Machine-learning estimates, not calculations

2H-MoS2 in P63/mmc, Zn at a Mo site beside K at a Mo site by surrogate HSE06 (remark: shallow levels aren't counted) => position of the -1/-2 level above the VBM 0.76 eV
wurtzite BeO, Ge at a Be site paired with Ge replacing a Be atom by ML-predicted HSE06 (remark: shallow levels aren't counted) => location of ε(+2/0) above the valence band edge 5.03 eV
diamond, Se on the C sublattice as a nearest neighbour of Si substituting for C by estimated HSE06 => energy lowering upon pairing, Se_C(+2) + Si_C(0) → Se_C–Si_C(+2) -0.85 eV
tetragonal SrTiO3, Cl interstitial directly beside the S-on-O substitution by ML-HSE06 => stabilization energy of the pair in S_O(0) + Cl_i(0) → S_O–Cl_i(0) 0.18 eV
AlAs, +2 state of interstitial Nb, zinc-blende by ML-predicted HSE06 => migration enthalpy 2 eV
wurtzite AlN in P63mc, nearest-neighbour configuration of substitutional S on the N site and the Be interstitial by ML-predicted HSE06 => fixed-charge binding energy for S_N(0) + Be_i(0) → S_N–Be_i(0) 0.44 eV
diamond cubic Si in Fd-3m, Au on Si's site next to F on Si's site by ML-predicted HSE06 (remark: shallow levels aren't counted) => +1/0 level, VBM-referenced 0.55 eV
monoclinic HfO2, first-neighbour pair formed by P on the O sublattice and the Co_i defect by ML-predicted HSE06 => binding energy (positive if they attract) (P_O(+3) + Co_i(+2) → P_O–Co_i(+5)) -0.54 eV
zinc-blende GaAs, O atom at an interstitial site with charge 0 by ML-predicted r2SCAN => migration barrier 1.9 eV
hexagonal GaN, Sc substituting for Ga next to the Ca_Ga substitutional defect by estimated HSE06 (remark: shallow levels aren't counted) => ε(0/-1) above the valence band maximum 0.52 eV
tetragonal ZrO2, Al substituting Zr and migrating via a Zr vacancy, q = -5 by ML-estimated HSE06 => migration barrier 2.71 eV
ZrN in Fm-3m, silicon migration by the vacancy mechanism, rock-salt, on N's site, paired with a vacancy of N by ML-estimated r2SCAN => migration enthalpy 4 eV
rutile GeO2 in P42/mnm, Ge at an interstitial site next to Zn substituting for Ge by surrogate HSE06 (remark: shallow levels aren't counted) => +2/0 level below the conduction band minimum 0.57 eV
fluorite CeO2, substitutional Ga on the Ce sublattice paired with an extra, interstitial C atom by estimated HSE06 => binding energy at E_F = mid-gap 2.11 eV
bixbyite In2O3, Mg atom occupying an In site next to S on the O site by ML-estimated HSE06 => binding energy when E_F lies at the host's own trapped hole's level 2.5 eV
Cu2O in Pn-3m, As on O's site next to interstitial Be by ML-predicted HSE06 => binding energy evaluated at mid-gap 1.61 eV